compound; functional; remark; electron Schottky barrier [eV]
orthorhombic ZrSi(010)/cubic BeS(110) Schottky contact; ML-r²SCAN+rVV10 with HSE06 band edges; this method failed a lab check; 1.56
fluorite-type PrH2(110)/ferroelectric orthorhombic ZrO2(100) Schottky contact; ML-r²SCAN+rVV10 with HSE06 band edges; "this method failed a lab check; 4f levels left out"; 0.81
rock-salt InTe(100)/monoclinic LaVO4(010) Schottky contact; ML-r²SCAN+rVV10 with HSE06 band edges; this method failed a lab check; 1.02
tetragonal NbAs(001)/cubic SrSe(100) Schottky contact; ML-r²SCAN+rVV10 with HSE06 band edges; this method failed a lab check; 0.33
cubic TiC(100)/tetragonal MgH2(100) Schottky contact; ML-r²SCAN+rVV10 with HSE06 band edges; this method failed a lab check; 2.12
tetragonal Hf3Si2(110)/orthorhombic AlInN2(010) [wurtzite (10-10)] Schottky contact; ML-r²SCAN+rVV10 with HSE06 band edges; this method failed a lab check; 0.37
Pnma Ni2Si(001) on Pm-3m BaSnO3(100), fit 2; ML-r²SCAN+rVV10 with HSE06 band edges; this method failed a lab check; -0.38
fcc Pt(110)/tetragonal CuGaTe2(103) Schottky contact; ML-r²SCAN+rVV10 with HSE06 band edges; this method failed a lab check; 0.88